Mg3La/a-ZrO2 gate stack, with 7 interfacial O atoms per nm²; ML-r2SCAN meta-GGA (remark: a learned potential made the glass; this method failed a lab check); effective work function: 3.47 eV
W(110) (Im-3m) contact on orthorhombic Cs2Se3(010); ML-r2SCAN+rVV10 with HSE06 band edges (remark: this method failed a lab check); electron injection barrier: 0.56 eV
amorphous Te80Pb14Si6 oxide; ML-r2SCAN meta-GGA (remark: a learned potential made the glass); low-frequency dielectric constant: 22.2
Na2TlScBr6 in R3; ML-r2SCAN+rVV10; electron effective mass m*: 6.5 m_0
In2AsS in P4/mmm; ML-r2SCAN+rVV10; shear modulus G: 41.8 GPa
Li2TaPO6 in R3; ML-r2SCAN meta-GGA; average linear thermal expansivity at T = 300 K: 12.6 ppm/K
PbZrO3/Ba0.5Sr0.5HfO3 heterostructure (substrate: Ba0.5Pb0.5ZrO3(001)); an ML model of a dielectric-dependent hybrid with spin–orbit coupling (remark: this method failed a lab check); conduction-band offset (Ba0.5Sr0.5HfO3 minus PbZrO3): 1.43 eV
HfN(100) contact to WSSe monolayer (Se side down); ML-r2SCAN+rVV10 with HSE06 band edges (remark: this method failed a lab check); electron injection barrier: 0.36 eV
YNbO4 in P2/c; ML-r2SCAN+U and HSE06; static dielectric constant ε0: 17.4
amorphous strontium zirconium oxynitride (Zr/(Sr+Zr) = 0.45, N/(N+O) = 0.3); ML-r2SCAN+rVV10 (remark: a learned potential made the glass); formation energy per atom (E_form): -2.76 eV per atom
film of hexagonal Zr(10-10) on tetragonal AlInAs2(112) [zincblende (110)]; ML-r2SCAN+rVV10 (remark: this method failed a lab check); W_sep: 2.65 J m-2
amorphous SiBAlON (20.9 at.% Si, 10.2 at.% B, 5.5 at.% Al, 59.6 at.% O and 3.8 at.% N); ML-r2SCAN with HSE06's shift (remark: a learned potential made the glass; this method failed a lab check); predicted Tauc optical gap: 6.75 eV
Li3In2H10W5Cl40 in C2/m; ML-r2SCAN+rVV10; electron effective mass m*: 9.3 m_0
BaCa2Se3 in P-3m1, Br replacing Se; ML-r2SCAN+rVV10 with HSE06 band edges (remark: further charges may be stable); charge-state transition level (+/0) referenced to the VBM: 2.68 eV
Ta(110) deposited on HfC(001); ML-r2SCAN+rVV10 (remark: this method failed a lab check); W_sep: 3.47 J m-2
InGa2Sb3 in Cc, vacancy on the Sb sublattice; ML-r2SCAN+rVV10 with HSE06 band edges (remark: further charges may be stable); charge-state transition level (0/-) referenced to the VBM: 0.16 eV